Learned estimates of DFT results (not first-principles results):

With ML-DFT (r2SCAN), we obtain for Cu4Sc3 (I4/mmm) a lowest Drude plasma frequency of 2.51 eV.